- InP/AlGaAs (Al fraction 0.875) heterojunction, (001) orientation, at the in-plane lattice constant of GaAs: ML-HSE06 + SOC (remark: this method failed a lab check) CBO (second layer − the first layer) 0.37 eV